Estimated by a model fitted to DFT

| Crystal | Theory | Remark | Result |
|---|---|---|---|
| Fm-3m Rh(111) on P6/mmm YB2(11-20) | ML-estimated r²SCAN+rVV10 | - | separation work 4.39 J m-2 |
| P63/mmc Ti(0001) on I4/mcm Co2B(211) | ML-estimated r²SCAN+rVV10 | - | separation work 5.37 J m-2 |
| orthorhombic SrZrO3(001)/XeF4(10-2) stack | ML-estimated r²SCAN+rVV10 | - | separation work 2.81 J m-2 |
| I4/mcm RbN3(001) on P-4m2 HgCdTe2(001) [zincblende (100)] | ML-estimated r²SCAN+rVV10 | - | separation work 0.32 J m-2 |
| NiSb2(110)/AlB2(10-11) stack | ML-estimated r²SCAN+rVV10 | - | separation work 2.01 J m-2 |
| Hf(0001)–TiO2-terminated BaTiO3(001) (cubic perovskite structure) interface | ML-estimated r²SCAN+rVV10 | this method failed a lab check: a work of adhesion's change between two substrates | ideal work of separation (W_sep) 3.3 J m-2 |
| Ti5Al2C3(0001)/PrCd(111) stack | ML-estimated r²SCAN+rVV10 | - | separation work 2.69 J m-2 |
| Zr2Se(100)/Tm(10-10) stack | ML-estimated r²SCAN+rVV10 | - | separation work 2.29 J m-2 |